In place of calculations or measurements, all entries below give a machine-learned model's estimate of what the named method would yield. Some random noise has been added.

[ML-estimated r2SCAN] The dopant segregation energy (best interface site relative to the semiconductor interior, negative if the interface is preferred) for substitutional S on the Si site at the Si(110) face beneath a layer of YGe (CrB type) (remark: an idealized interface) is -2.9 eV.
System: Au(111) in contact with FeSi-type CoSi(110) across an interface containing Ti at a coverage of 3/4 ML (remark: this method has passed no lab check, and failed one on pairs that react); functional: ML-estimated r2SCAN+rVV10; relaxed interfacial work of separation: 3.58 J/m2.
The predicted pair binding strength (energy by which the neutral pair lies below its separate neutral constituents) for monolayer MoTe2 with the Ga_Te substitutional defect sitting right next to the Te monovacancy, using ML-estimated HSE06, is 0.7 eV.
Here the best-site segregation energy for the W_i defect in the interfacial region of MoN/Si(001) (remark: an idealized interface) is given by ML-estimated r2SCAN as -2.1 eV.
The short answer is that the ML-estimated r2SCAN segregation energy (negative when the best interface site is more stable than a site inside the semiconductor) for the Zn-on-Ge substitution at the Ge(111) face beneath a layer of ZrRu (remark: an idealized interface) is -0.6 eV.
In the case of the Ta(110)/FeB-type TiB(101) boundary decorated with 2.9e14 Ti atoms per square centimetre (remark: not checked against measurements), the separation energy per unit area (after relaxation, impurity kept on the side that minimizes the energy) from ML-estimated r2SCAN is 4.2 J/m2.
The ML-estimated HSE06 prediction for the defect-defect binding energy of a complex of an interstitial Au atom and the Br-on-O substitution at nearest-neighbour separation in SiO2 (remark: all defects neutral) is about 2.38 eV.
The ML-estimated r2SCAN result for the segregation energy (dopant energy at the best interface site minus that inside the semiconductor) of the H interstitial at the Pd/Si(111) interface (remark: an idealized interface) is -0.7 eV.
What does ML-estimated HSE06 give for the incremental binding energy (separate cluster and interstitial minus the combined complex, all neutral) of the defect in germanium made by adding a single B interstitial to a complex of one vacancy and three Sb on adjoining lattice sites? 3.7 eV.
Note on one Mo atom in an interstitial position bound to a vacancy whose nearest neighbours include three Be in Ge: attachment energy (one extra neutral interstitial joining a neutral cluster, positive if bound) with ML-estimated HSE06 is 2.28 eV.
Entry for a single B atom replacing Ge paired with Sn at a site normally held by Si at nearest-neighbour distance in SiGe, ordered as zinc blende (the real alloy is random): ML-estimated HSE06 neutral-pair binding energy (positive when the pair is more stable than its separate neutral parts) = about 0.5 eV.
